Estimates for ideal, clean interfaces

Q: What does surrogate r²SCAN+rVV10 give for Nb(110) deposited on Mo2N(001) (remark: this method has passed no lab check, and failed one on pairs that react)?
A: The separation work is 4.13 J m-2.

Task: estimate the surrogate r²SCAN+rVV10 result for Sr2Ta2O7(010) covered by Au(111) (remark: this method failed a lab check: work of separation).
Answer: ideal work of separation (W_sep) 0.59 J m-2

Task: estimate the surrogate r²SCAN+rVV10 result for R-3m PtCoO2(11-20) on P6/mmm YB2(11-20).
Answer: ideal work of separation (W_sep) 2.98 J m-2

Task: estimate the surrogate r²SCAN+rVV10 result for Fm-3m Cu(111) on P42/nmc ZrO2(001) (remark: this method failed a lab check: work of separation).
Answer: ideal work of separation (W_sep) 0.89 J m-2

Task: estimate the surrogate r²SCAN+rVV10 result for Bi2Se3O10(110) covered by MoC(10-11) (remark: this method failed a lab check: work of separation).
Answer: ideal work of separation (W_sep) 2.2 J m-2

Q: What does surrogate r²SCAN+rVV10 give for ZrGeTe4(010) covered by Y2BiO2(001) (remark: this method failed a lab check: work of separation)?
A: The ideal work of separation (W_sep) is 1.94 J m-2.

Q: What does surrogate r²SCAN+rVV10 give for NbRu(111) covered by RuO2(101)?
A: The ideal work of separation (W_sep) is 4.03 J m-2.

Task: estimate the surrogate r²SCAN+rVV10 result for CuSbS2(001) covered by Na2PtO2(011).
Answer: ideal work of separation (W_sep) 0.64 J m-2